According to ML-DFT-r2SCAN, BaAg2HfF8 [P2/m] has a non-SOC r2SCAN band gap of 2.85 eV.

According to ML-DFT-r2SCAN, Tl2HTeSO5Cl3 [P21/c] has a non-SOC r2SCAN band gap of 3.63 eV.

According to ML-DFT-r2SCAN, SrPbSiS4 [P21/m] has a non-SOC r2SCAN band gap of 2.81 eV.

At the ML-DFT-r2SCAN level, RbK2LiBr4 [Cmcm] shows a non-SOC r2SCAN band gap of 5.00 eV.

At the ML-DFT-r2SCAN level, PClF8 [I4122] shows a non-SOC r2SCAN band gap of 4.18 eV.

At the ML-DFT-r2SCAN level, Zn2TiO4 [R-3] shows a non-SOC r2SCAN band gap of 3.79 eV.

According to ML-DFT-r2SCAN, Na3AlP2 [P21/c] has a non-SOC r2SCAN band gap of 1.98 eV.

At the ML-DFT-r2SCAN level, LaYTeO6 [P-31c] shows a non-SOC r2SCAN band gap of 4.06 eV.